Surrogate-model predictions

Within estimated r²SCAN+rVV10, Al3Sc(111) in contact with Ca-terminated CaTiO3(010) (remark: this method failed a lab check: a work of adhesion's change between two substrates) is found to have a separation work of 1.12 J m-2.